Predictions of a model fitted to DFT

We ran ML-DFT-r2SCAN on NbIr on GaN(10-10) and found that its interface energy E_int is 1.43 J/m².

We ran ML-DFT-r2SCAN on Sc4Ti15WN20 (P4/m) and found that its intraband plasma frequency is 4.90 eV.

We ran ML-r2SCAN with HSE06 band edges on F(S) in Zn4Se3S (No. 215) (Δμ at the growth limit of lowest defect ΔHf) (remark: further charges may be stable) and found that its E_form (EF at midgap) is 0.95 eV.

When a (001)-oriented Y3HfRh4 surface (No. 123) is calculated with ML-DFT-r2SCAN, the vacuum work function is 2.59 eV.

We ran ML-DFT-r2SCAN on Au2GeO3 (No. 36) and found that its G is 15.6 GPa.

We ran ML-r2SCAN with HSE06 band edges on Cr(Si) in monoclinic BaSi2O5 (remark: further charges may be stable) and found that its donor level (+/0) above Ev is 2.15 eV.

We ran ML-DFT-r2SCAN on non-crystalline 54Ta2O5-35Bi2O3-11La2O3 (mol%) (remark: a learned potential made the glass) and found that its DC dielectric constant is 23.8.

We ran ML-r2SCAN+rVV10 on K3Np2PuTe6 (No. 12) and found that its κL (avg., isotopically pure, 300 K, r2SCAN-BTE) is 2.13 W m⁻¹ K⁻¹.

We ran ML-DFT-HSE06 on v(P) in AlGaP2 (No. 115) (remark: further charges may be stable) and found that its donor level (+/0) above Ev is 1.50 eV.

We ran ML-r2SCAN+U on AgCuIrPt4 (No. 74) and found that its ΔHf is -0.04 eV atom⁻¹.

We ran ML-r2SCAN+rVV10 on trigonal ThCu2P2(0001) deposited on cubic Li2S(111) (remark: this method failed a lab check) and found that its work of separation is 0.62 J/m².

When GaAsP (P fraction 0.0625)/In0.125Al0.625Ga0.25As0.5Sb0.5, coherently strained to (001)-oriented GaAs is calculated with ML-HSE06 + SOC (remark: this method failed a lab check), the valence band lineup (first layer measured from the second layer) is -0.45 eV.

We ran ML-r2SCAN+rVV10 on cubic DyH2(111) deposited on rhombohedral TlBiS2(01-12) (remark: this method failed a lab check) and found that its work of separation is 1.32 J/m².

We ran ML-HSE06 + SOC on MgSe/InAsP (P fraction 0.75), coherently strained to (110)-oriented InP (remark: this method failed a lab check) and found that its conduction band lineup (second layer measured from the first layer) is -0.86 eV.

We ran ML-DFT-r2SCAN on Co5Pt4Ge (P4/m) and found that its G is 81 GPa.

We ran ML-DFT-r2SCAN on a CaPt/amorphous ZrO2 stack, with 7 interfacial O atoms per nm² (remark: a learned potential made the glass; this method failed a lab check) and found that its WF_eff is 4.08 eV.